film of largely disordered SrNi on a-Al2O3, with 7 O/nm² at the interface | ML-r2SCAN (remark: a learned potential made the glass) | unrelaxed work of separation: 2.39 J m⁻²
film of Hf3Mo on a-ZrO2, with 4.5 O/nm² at the interface | ML-r2SCAN (remark: a learned potential made the glass) | unrelaxed work of separation: 3.89 J m⁻²
film of crystalline MoZrN2 on a-Al2O3 | ML-r2SCAN (remark: a learned potential made the glass) | unrelaxed work of separation: 1.90 J m⁻²
film of Mo3Nb on a-Al2O3 | ML-r2SCAN (remark: a learned potential made the glass) | unrelaxed work of separation: 2.42 J m⁻²